Approximate values: calculated results with some random noise added.

In the approximate r²SCAN description of Mg_Al or Mg_Ga at the Al0.25Ga0.75As/GaAs(001) interface (0.78×10¹⁴ atoms/cm²), the bulk-to-interface segregation energy ΔE_seg (Al0.25Ga0.75As bulk reference) is 0.03 eV.
Modelling Te_As or Te_P at the In0.5Al0.5As/InP(001) interface (1.43×10¹⁴ atoms/cm²) with approximate HSE06, one finds that the bulk-to-interface segregation energy ΔE_seg (InP bulk reference) is about -0.07 eV.
For the interface segregation energy E_seg with respect to bulk Ge for Sb in place of Ge at the interface of GaAs on Ge(110) (1.46×10¹⁴ per cm²), the approximate HSE06 value is about -0.08 eV.
Going by approximate r²SCAN, the interface segregation energy E_seg with respect to bulk Ge for O_i at the Ge/Si(001) heterointerface (1.69×10¹⁴ atoms/cm²) (remark: a nearly equal site gives another shift) should be -1.7 eV.
We report the approximate r²SCAN bulk-to-interface segregation energy ΔE_seg (GaN bulk reference) for antimony occupying the nitrogen site at the boundary between the Al0.25Ga0.75N layer and the underlying GaN(0001) (2.85×10¹⁴ atoms/cm²) as 0.03 eV.
The approximate r²SCAN prediction for the interface segregation energy E_seg with respect to bulk Ge of Sb in place of Ge or Si at the interface of Ge on Si(110) (1.59×10¹⁴ per cm²) is 0.0 eV.
We consider Fe_Al or Fe_Ga at the Al0.5Ga0.5As/GaAs(001) interface (1.56×10¹⁴ atoms/cm²), for which the approximate HSE06 bulk-to-interface segregation energy ΔE_seg (Al0.5Ga0.5As bulk reference) is -0.03 eV.
Evaluating the bulk-to-interface segregation energy ΔE_seg (GaAs bulk reference) for Cd_Al or Cd_Ga at the AlAs/GaAs(001) interface (0.78×10¹⁴ atoms/cm²) with approximate r²SCAN gives about 0.1 eV.
For reference, the approximate r²SCAN bulk-to-interface segregation energy ΔE_seg (In0.5Ga0.5P bulk reference) for S_As or S_P at the In0.5Ga0.5P/GaAs(001) interface (0.78×10¹⁴ atoms/cm²) is about 0.0 eV.
The bulk-to-interface segregation energy ΔE_seg (Si0.25Ge0.75 bulk reference) for B in place of Ge or Si at the interface of Ge on Si0.25Ge0.75(001) (1.59×10¹⁴ per cm²) (remark: the alloy is an ordered stand-in), according to approximate HSE06, is -0.03 eV.
Applied to N substituting for Si at the interface between GaP and the Si(001) substrate (1.69×10¹⁴ atoms/cm²) (remark: another sort of site lies lower), approximate r²SCAN gives the interface segregation energy E_seg with respect to bulk Si as -0.5 eV.
Method: approximate r²SCAN; property: interface segregation energy E_seg with respect to bulk Si; structure: Ge on (001) Si with N substitution for either Ge or Si at the interface (1.69×10¹⁴ atoms/cm²) (remark: another sort of site lies lower); value: -0.03 eV.
